Within ML-r2SCAN+rVV10 with HSE06 band edges, Pm-3m SrMnO3(110) on Cmcm Ta3N5(110) is found to have a valence offset (film less substrate) of -1.21 eV.